Estimates, from a fitted model

# ML-estimated direct band gap [eV]; ML-estimated formation energy [eV atom⁻¹]; ML-estimated Debye characteristic temperature [K]; ML-estimated fundamental band gap [eV]; ML-estimated thermal conductivity k [W m⁻¹ K⁻¹]
KBaAsO4 is 6.28 -2.42 320 5.43 1.9
Sn₀.₈₈In₀.₁₂S is 1.30 -0.49 220 1.15 0.69
Pr₂W₄O₂₁ is 3.95 -2.09 250 3.27 1.8
Sb₀.₁₂Bi₁.₈₈O₃ is 3.24 -1.25 230 2.94 1.0
BaCl₁.₆I₀.₄ is 6.51 -2.80 200 6.66 1.0
Cs₂Se₄Zn₃ is 3.16 -1.12 180 3.19 0.8
NaW₃S₅.₄Se₃.₆ is 1.15 -0.57 180 1.28 1.7
YSeI is 3.15 -1.93 170 3.00 2.3
Rb₂AgIn(ClH₂)₂ [Fm3̄m] is 4.30 -0.72 180 3.57 0.66
Cd₂Ga₂S₅ is 2.30 -0.82 250 2.95 2.1
La1.2Bi0.8S3 is 1.68 -1.61 250 1.22 0.8
Bi₂Te₁.₉Se₁.₁ is 0.24 -0.21 170 0.26 1.0
Ca2W2O7 is 1.67 -2.71 440 1.35 2.9
Dy₂BaCo₂O₇ is 1.98 -2.72 390 1.42 2.5
InAg2I5 [R-3m] is 2.14 -0.49 99 2.40 0.39
AgIn0.99Sn0.01O2 [R-3m] is 2.99 -1.26 290 2.65 6.7
ZnSi₀.₉₄Ge₀.₀₆N₂ is 5.38 -0.98 720 4.44 15
Ca₂CoO₄ is 1.53 -2.39 470 1.03 2.8
Ge₀.₄Sn₀.₆S is 1.38 -0.47 230 1.32 0.9
Mg₄OsSe₃S₃ is 1.39 -1.15 270 1.37 1.7
ordered K₀.₅Na₂.₅N [Pm] is 1.20 0.04 270 0.99 2.9
Ba₃Li₃AlFeN₅ is 1.67 -0.84 350 1.37 2.2
RbNbCl₆ is 3.25 -1.67 160 2.81 0.78
SmI₂.₉₈F₀.₀₂ is 2.68 -1.64 130 2.84 0.61
NaIn₀.₉₇Sn₀.₀₃S₂ is 3.07 -1.06 300 2.70 1.7
Eu₃Si₀.₀₅Ag₂Sn₁.₉₅S₈ [I4̄3d] is 2.23 -1.25 210 2.02 0.8
Na₂NiC₂ [P3̄m1] is 1.47 0.05 340 1.45 4.7
SiAg₂S₃ is 2.91 -0.49 220 2.77 0.27
SbPPt is 1.03 -0.64 360 0.27 15
Ba₂Fe₆NiS₁₀ is 0.84 -0.97 280 0.44 1.4
TbFe₂S₄ is 0.96 -1.19 300 0.52 2.2
Tl₂WI₆ [I4/mmm] is 0.94 -0.41 95 1.25 0.67